crystal  space group  case  functional  remark  result
BaCoTe3  P21/m  (12-1) surface  ML-r²SCAN+rVV10  -  work function 4.37 eV
amorphous Al–Si–Ta–O–N (19.5 at.% Al, 12.8 at.% Si, 6.6 at.% Ta, 40.3 at.% O and 20.8 at.% N)  -  -  ML-r²SCAN with HSE06's shift  a learned potential made the glass; this method failed a lab check  estimated Tauc gap 4.12 eV
Ca2Si  Pnma  -  ML-r²SCAN, quasi-harmonic to first order  -  mean linear thermal expansion at 300 K by r2SCAN 14.5 10⁻⁶/K
Ce2 Mg3 Sc2 Si12 Sr6  P4/mbm, tetragonal  -  ML-r²SCAN  -  shear modulus 44.4 GPa
As2 Cu1 Se2 Tl3(001)  P-4m2, tetragonal  -  ML-r²SCAN+rVV10  -  surface energy 0.33 J/m2
strontium orthogermanate (Sr2GeO4)  Ama2, orthorhombic  Sr_i center, growth conditions most conducive to defect formation  ML-r²SCAN+rVV10 with HSE06 band edges  further charges may be stable  formation energy with Fermi level in mid gap 1.58 eV
C4H4BrNOS  P21/c  -  ML-r²SCAN+rVV10  -  mean electron mass 4.5 m_e
interface of InAlP (31.25% In) with SiGe (34.375% Ge), coherently strained to (001)-oriented Si0.5Ge0.5  -  -  ML-HSE06 with spin–orbit coupling  this method failed a lab check  electron barrier from the first layer into the second -0.15 eV
amorphous Al68Ti24La8 oxide  -  -  ML-r²SCAN with HSE06's shift  a learned potential made the glass; this method failed a lab check  estimated Tauc gap 4.46 eV
Al4 Ba4 Si16 Zn3  P-43n, cubic  -  ML-r²SCAN  -  bulk modulus 70 GPa
Ba2 Bi1 Mn1 S5  Cmc2_1, orthorhombic  -  ML-r²SCAN+rVV10  without LO-TO splitting  top optical phonon 363 cm-1
bcc Nb(110) on a monoclinic ZnSiO3(110) substrate  -  -  ML-r²SCAN+rVV10  this method failed a lab check  work of separation 2.23 J/m²
Os1 Ta2 W1  Fm-3m, cubic  -  ML-r²SCAN, from the Fermi surface  -  mean plasma frequency 3.85 eV
amorphous TiMoPd (atomic ratio Ti:Mo:Pd = 63:24:13)  -  -  ML-r²SCAN  a learned potential made the glass  formation energy -0.04 eV/atom
Co3 P2 Pd3 Pt1  P-62m, hexagonal  -  ML-r²SCAN  -  estimated band gap 0.00 eV
La4 Li2 Mo1 O12 Ta1(10-1)  P2_1/c, monoclinic  -  ML-r²SCAN+rVV10  -  ionization energy 3.67 eV
Li2MgSiO4  Pmn21  (120) surface  ML-r²SCAN+U  -  surface energy 0.92 J/m2
Cu1 Hf1 Pt1 Ru1  Pmmm, orthorhombic  -  ML-r²SCAN  -  bulk modulus 217 GPa
Mg2 O6 Rb3 Sb1(401)  C2/m, monoclinic  -  ML-r²SCAN  -  ionization energy 3.33 eV
Cl1 I7 Sc8 Te8  Pnma, orthorhombic  -  ML-r²SCAN+D4  -  shear modulus 12.7 GPa
LiHf3Te6  P-3m1  -  ML-HSE  -  estimated band gap 0.00 eV
CuNiV4O12  P-1  -  ML-r²SCAN+U  without LO-TO splitting  top optical phonon 985 cm-1
rock-salt MgO(100)/tetragonal CuInSe2(101) junction  -  -  ML-r²SCAN+rVV10 with HSE06 band edges  -  valence offset (film less substrate) -1.30 eV
LaTl3CuSc  P2/m  -  ML-r²SCAN  -  bulk modulus 62 GPa